Estimates, from a fitted model

For each compound: ML-estimated formation enthalpy per atom [eV/at.]; ML-estimated atomic volume [Å³]
potassium uranium selenide (K2USe4) = -1.38, 31.3
uranium arsenide (U5As3) (#193) = -0.74, 22.9
thorium nickel nitride (Th2NiN3) = -1.53, 14.41
Th2Sn2MoSe2O14 = -2.23, 14.36
sodium thorium fluoride (Na2ThF6) (#189) = -3.84, 13.37
UZnO4 (Pbcm) = -2.77, 12.98
iridium protactinium oxide (Ir2Pa2O9) = -2.49, 12.70
ThSeBrCl = -2.13, 28.5